Estimated by a model fitted to DFT

Calculations on fcc Cu (100) on a hexagonal Nb₅N₆ (101̄0) substrate with ML-r2SCAN+rVV10 yield a work of interfacial separation of 3.37 J/m2.
Calculations on cubic TbHg (110) on a tetragonal AgLaOS (001) substrate with ML-r2SCAN+rVV10 (remark: this method failed a lab check: work of separation) yield a work of interfacial separation of 2.06 J/m2.
Calculations on Pnma SrSnO3(010) on F-43m AlP(100) with ML-r2SCAN+rVV10 yield a work of interfacial separation of 2.01 J/m2.
Calculations on P63mc MoN(11-20) on Fd-3m Fe3O4(111) with ML-r2SCAN+rVV10 yield a work of interfacial separation of 3.68 J/m2.
With ML-r2SCAN+rVV10, we obtain for trigonal PtSe₂ (0001) on a tetragonal TiSb₂ (112) substrate a work of interfacial separation of 0.58 J/m2.
With ML-r2SCAN+rVV10, we obtain for I-42d ZnSnAs2(100) on F-43m VFeSb(100) a work of interfacial separation of 2.45 J/m2.
Calculations on hexagonal MnSb (101̄0) on a cubic FeRh (111) substrate with ML-r2SCAN+rVV10 yield a work of interfacial separation of 2.97 J/m2.
Calculations on orthorhombic ZrGe₂ (001) on a cubic KCl (100) substrate with ML-r2SCAN+rVV10 (remark: this method failed a lab check: work of separation) yield a work of interfacial separation of 0.38 J/m2.